Values estimated by a neural network for known or invented materials (not calculations)

[ML-DFT (r2SCAN)] amorphous Si53Y47 oxynitride with 24% N (remark: a learned potential made the glass): formation energy = -2.87 eV per atom
[ML-DFT (r2SCAN)] amorphous silicon aluminum titanium oxynitride (Si0.46Al0.44Ti0.1O1.295N0.324) (remark: a learned potential made the glass): formation energy = -2.59 eV per atom
[ML-r2SCAN+D3] amorphous Te0.55Se0.17As0.16S0.12 (remark: a learned potential made the glass): formation energy = 0.07 eV per atom
[ML-DFT (r2SCAN)] amorphous silicon magnesium tantalum oxynitride (Si0.42Mg0.35Ta0.23O1.262N0.335) (remark: a learned potential made the glass): formation energy = -2.50 eV per atom
[ML-DFT (r2SCAN)] amorphous Se71Mg29 oxynitride with 11% N (remark: a learned potential made the glass): formation energy = -1.75 eV per atom
[ML-DFT (r2SCAN)] amorphous Al0.56Si0.35Ti0.09O1.72 (remark: a learned potential made the glass): formation energy = -3.04 eV per atom
[ML-DFT (r2SCAN)] amorphous Ta42As42La16 oxide (remark: a learned potential made the glass): formation energy = -2.67 eV per atom
[ML-DFT (r2SCAN)] amorphous Si77Ta13Al10 oxide (remark: a learned potential made the glass): formation energy = -2.93 eV per atom
[ML-DFT (r2SCAN)] amorphous silicon titanium magnesium oxynitride (Si0.53Ti0.36Mg0.11O1.351N0.359) (remark: a learned potential made the glass): formation energy = -2.52 eV per atom
[ML-r2SCAN+D3] amorphous Ge38Si15Ga16S31 (remark: a learned potential made the glass): formation energy = -0.23 eV per atom
[ML-r2SCAN+D3] amorphous Se0.48Ge0.24Ga0.17Si0.11 (remark: a learned potential made the glass): formation energy = -0.25 eV per atom
[ML-DFT (r2SCAN)] amorphous Sb45Y36Mg19 oxide (remark: a learned potential made the glass): formation energy = -2.66 eV per atom